Machine-learning estimates for real and hypothetical materials (not calculations):

formula; theory; remark; conduction band discontinuity ΔE_c (positive if higher in β-Al₀.₅In₀.₂₅Ga₁.₂₅O₃) [eV]
β-Al₁.₂₅Ga₀.₇₅O₃–β-Al₀.₅In₀.₂₅Ga₁.₂₅O₃ heterointerface grown on β-Ga₂O₃(2̄01); an ML model of a dielectric-dependent hybrid+SOC; this method failed a lab check; -0.75